| formula | space group | system | functional | remark | result |
|---|---|---|---|---|---|
| amorphous silicon-carbon-oxygen (45 at.% Si, 7 at.% C and 48 at.% O, density 1.908 g/cm³) | - | - | ML-r²SCAN+rVV10 | a learned potential made the glass | elastic modulus 71 GPa |
| Ba$_2$Sr$_3$P$_3$H | C2/m, No. 12 | - | ML-r²SCAN | - | m$_h$ 1.0 m_0 |
| amorphous Mo82Ti18 oxynitride with 8% N | - | - | ML-r²SCAN+rVV10 | a learned potential made the glass | density 4.7 g/cm^3 |
| Hf6CdNi2BSb5 | I-42d | (213) surface | ML-r²SCAN | - | E$_{surf}$ 1.5 J m-2 |
| interface between Ga$_{0.6}$Be$_{0.4}$O$_{0.79}$N$_{0.34}$ and Si$_3$Ge | - | - | ML-r²SCAN with hybrid band edges | a learned potential made the glass; this method failed a lab check | conduction band offset of the insulator with respect to the semiconductor 0.5 eV |
| LiVO$_3$ | Cc, No. 9 | - | ML-r²SCAN | - | high-frequency dielectric constant ε$_∞$ (r2SCAN) 3.2 |
| V$_5$O$_{12}$ | P2$_1$/c, No. 14 | - | ML-r²SCAN | - | enthalpy of formation -2.5 eV/atom |
| LiCoSi3Au | Cmmm | - | ML-r²SCAN | - | enthalpy of formation -0.2 eV/atom |